Surrogate-model predictions

{"compound": "zircon (ZrSiO4)", "system": "Y-on-Zr substitution directly beside substitutional Re on the Si site", "method": "surrogate HSE06", "stabilization energy of the pair in Re_Si(+1) + Y_Zr(-1) → Re_Si–Y_Zr(0) [eV]": 0.47}
{"compound": "zinc-blende GaAs", "space_group": "F-43m", "system": "nearest-neighbour pair of a single Fe interstitial and O occupying one As site", "method": "ML-HSE06", "remark": "shallow levels aren't counted", "ε(0/-1) above the valence band maximum [eV]": 1.04}
{"compound": "SiGe, ordered as zinc blende (the real alloy is random)", "system": "first-neighbour pair formed by the Pd-on-Si substitution and a vacancy left by a missing Ge atom", "method": "ML-estimated HSE06", "binding energy (positive if they attract) (Pd_Si(-1) + v_Ge(-1) → Pd_Si–v_Ge(-2)) [eV]": 2.08}
{"compound": "bulk 2H-WSe2", "system": "H interstitial in the first coordination shell of F occupying one Se site", "method": "surrogate HSE06", "remark": "shallow levels aren't counted", "transition level for +1/0 relative to the VBM [eV]": 0.54}